These notes report only estimates from a machine-learned model of what the named methods would give, not calculations or measurements. Some random noise has been added.

The surrogate HSE06 functional places the pairing energy (isolated defects minus complex) for neutral pair from neutral constituents for a complex of a substitutional Na impurity and the Au interstitial in diamond cubic silicon at 3.4 eV.
Property: film-substrate work of separation (including relaxation, with the impurity remaining on the surface where it is more stable); system: Li2O(110) covered first with 0.20 ML of nitrogen and then with Zn(0001) (remark: not checked against measurements); surrogate r2SCAN value: 0.9 J/m².
The E_b (energy cost of separating the pair) for neutral defects that surrogate HSE06 assigns to a vacancy–Cu defect pair (V_{Mo}–Cu_{i}) in molybdenite (MoS2) (P6_3/mmc) is 2.1 eV.
For the E<sub>b</sub> (neutral defects, energy cost of separating the pair) of F on O's site next to Ta on Ce's site in ceria (CeO2) (Fm-3m), surrogate HSE06 yields 0.4 eV.
In the surrogate HSE06 description of the complex formed by Ni in an interstitial position and Cu in an interstitial position in rhombohedral LaAlO3 (No. 167), the binding energy (positive if they attract) (between neutral defects) is 0.3 eV.
